# Surrogate-model predictions for real and hypothetical materials (not calculations)

ML-r2SCAN+U run on BaVF₅ [C2/c, #15] finished: hole mass = 29.3 m_0
ML-r2SCAN+U and HSE06 run on Ba2Ni(PO4)2 [Cm] finished: electronic part of the relative permittivity (εel) = 2.78
ML-HSE06 + SOC run on Mg₀.₈₇₅Cd₀.₁₂₅Se/In₀.₅Al₀.₅As₀.₀₆₂₅P₀.₉₃₇₅ interface, strained to Si₀.₁₂₅Ge₀.₈₇₅ (110) (remark: this method failed a lab check) finished: valence band offset ΔEv (positive if lower in In₀.₅Al₀.₅As₀.₀₆₂₅P₀.₉₃₇₅) = -0.93 eV
ML-r2SCAN+rVV10 run on Hf₂Si (211) [I4/mcm] on top of Sr₂TiO₄ (001) [I4/mmm], fit 2 (remark: this method failed a lab check) finished: ideal work of separation (W_sep) = 1.48 J/m2
an ML model of a dielectric-dependent hybrid + SOC run on Ba₀.₅Pb₀.₅Hf₀.₇₅Ti₀.₂₅O₃/KNbO₃ interface, strained to KTa₀.₅Sb₀.₅O₃ (001) (remark: this method failed a lab check) finished: valence band offset ΔEv (positive if lower in KNbO₃) = 0.65 eV
ML-r2SCAN+rVV10 run on bilayer VPbTe₃ (remark: this method failed a lab check) finished: work of adhesion (Wad) = 0.366 J/m2
ML-DFT-r2SCAN run on Pd₇B₃ [P6₃mc, #186] finished: formation energy per atom = -0.24 eV/atom
ML-DFT-r2SCAN run on La₂CuTe₄ [P2₁/c, #14] finished: me* = 0.90 m_0
ML-DFT-r2SCAN run on LaZn₂Al₄ [Cmmm, #65] finished: ħω_p = 5.65 eV
ML-r2SCAN+U run on SrCu₂Sn₂O₇ [I4/mmm, #139] (remark: without LO-TO splitting) finished: highest phonon wavenumber at q = 0 (without LO–TO splitting) = 703 cm⁻¹
ML-r2SCAN+rVV10 run on amorphous Ga₁₅Te₅₅S₃₀ (at.%) (remark: a learned potential made the glass) finished: Young's modulus = 22.8 GPa
ML-r2SCAN+rVV10 run on ZnS (110) [F4̄3m] on top of Ge (110) [Fd3̄m] (remark: this method failed a lab check) finished: ideal work of separation (W_sep) = 1.41 J/m2